ML-r2SCAN predicts that Na2ZnGeO4 in Pmn21 has an ω_LO,max at Γ of 789 cm^-1.
ML-r2SCAN+rVV10 predicts that BaMn2Sb2 in I4/mmm has an ω_LO,max at Γ of 211 cm^-1.